Rough figures, taken from calculations and perturbed at random.

Result for a substitutional Cd impurity at the In site next to a substitutional Cd impurity at the In site (Cd_In–Cd_In) in zinc-blende indium(III) phosphide, approximate HSE06 level, binding energy (positive if they attract) (Cd_In(-1) + Cd_In(-1) + h⁺ → Cd_In–Cd_In(-1)): 0.3 eV.
As for a substitutional Si impurity at the In site next to a native O interstitial (Si_In–Oᵢ) in bixbyite indium sesquioxide (Ia-3, cubic), the binding energy (positive if they attract) (Si_In(+1) + O_i(+1) → Si_In–O_i(+2)) with approximate PBE0 comes out at 0.55 eV.
The value we adopt for the approximate HSE06 binding energy (positive if they attract) (P_Si(+1) + v_Zr(+1) → P_Si–v_Zr(+2)) of a substitutional P impurity at the Si site next to a Zr monovacancy (P_Si–V_Zr) in zircon (ZrSiO₄) (remark: the host may rearrange around P_Si–v_Zr(+2); a lower state of P_Si–v_Zr(+2) may be missing; P_Si–v_Zr can rearrange into a lower defect; the host may rearrange around v_Zr(+1); a lower state of v_Zr(+1) may be missing) is about 0.2 eV.
Within approximate HSE06, the binding energy (positive if they attract) (Fermi level at the conduction band's bottom) for a substitutional Cl impurity at the C site next to a Si monovacancy (Cl_C–V_Si) in 4H-silicon carbide (P6₃mc, hexagonal) (remark: v_Si(-4) may not be converged; v_Si can rearrange into a lower defect) comes to 5.36 eV.
In the case of Cu on Ga's site next to Se on As's site in zinc-blende GaAs (F-43m), the binding energy (positive if they attract) (Cu_Ga(-1) + Se_As(+1) → Cu_Ga–Se_As(0)) from approximate r2SCAN is about 0.66 eV.
In approximate PBE0, the binding energy (positive if they attract) (La_Hf(-1) + Mg_Hf(-2) → La_Hf–Mg_Hf(-3)) associated with a substitutional La impurity at the Hf site next to a substitutional Mg impurity at the Hf site (La_Hf–Mg_Hf) in monoclinic hafnium dioxide is about -0.2 eV.
For Zn on Ga's site next to interstitial F in wurtzite GaN (P63mc) (remark: Zn_Ga–F_i can rearrange into a lower defect; F_i can rearrange into a lower defect), we find the approximate HSE06 binding energy (positive if they attract) (Zn_Ga(-1) + F_i(+1) → Zn_Ga–F_i(0)) to be about 1.04 eV.
For the binding energy (positive if they attract) (Fermi level at the valence band's top) for N on O's site next to N on O's site in wurtzite ZnO (P63mc) (remark: the host may rearrange around N_O–N_O(+3); the host may rearrange around N_O(+3)), the approximate HSE06 value is 2.17 eV.
If you need the binding energy (positive if they attract) (Zr_La(+1) + O_i(0) → Zr_La–O_i(+1)) for Zr on La's site next to interstitial O in hexagonal La2O3 (P-3m1), approximate PBE0 gives about 0.6 eV.
When Au at a substitutional site next to interstitial Cr (Au_Si–Crᵢ) in diamond cubic silicon (Fd-3m, cubic) is treated with approximate HSE06, the binding energy (positive if they attract) (Fermi level at the valence band's top) is about 0.8 eV.
The entry for a substitutional F impurity at the O site next to interstitial F (F_O–Fᵢ) in monoclinic zirconium oxide (P2₁/c, monoclinic) (remark: F_O–F_i(+2) can rearrange into a lower defect; F_O–F_i can rearrange into a lower defect; F_i(+1) can rearrange into a lower defect; F_i can rearrange into a lower defect) records the approximate r2SCAN binding energy (positive if they attract) (F_O(+1) + F_i(+1) → F_O–F_i(+2)) as about 0.45 eV.
This section concerns a substitutional Be impurity at the Al site next to a substitutional Zr impurity at the Al site (Be_Al–Zr_Al) in wurtzite aluminum nitride, whose binding energy (positive if they attract) (Fermi level at the conduction band's bottom) in approximate HSE06 is about -0.08 eV.
Result for a substitutional Ta impurity at the Hf site next to a substitutional Y impurity at the Zr site (Ta_Hf–Y_Zr) in monoclinic HZO (HfZrO₄) (Pc, monoclinic, ordered alloy structure), approximate PBE0 level, binding energy (positive if they attract) (Ta_Hf(+1) + Y_Zr(-1) → Ta_Hf–Y_Zr(0)): about 0.06 eV.
The approximate r2SCAN number for the binding energy (positive if they attract) (Mg_Si(0) + Mg_Si(0) → Mg_Si–Mg_Si(0)) of a substitutional Mg impurity at the Si site next to a substitutional Mg impurity at the Si site (Mg_Si–Mg_Si) in 4H-silicon carbide (remark: Mg_Si–Mg_Si can rearrange into a lower defect) is about -0.14 eV.
Method: approximate HSE06; property: binding energy (positive if they attract) (Fermi level at the host's own trapped hole's level); structure: a substitutional Ti impurity at the Ga site next to interstitial H (Ti_Ga–Hᵢ) in β-gallia; value: -0.09 eV.
If you need the binding energy (positive if they attract) (Be_C(-1) + O_C(0) → Be_C–O_C(-1)) for Be at a substitutional site next to O at a substitutional site (Be_C–O_C) in diamond (carbon), approximate HSE06 gives 4.97 eV.
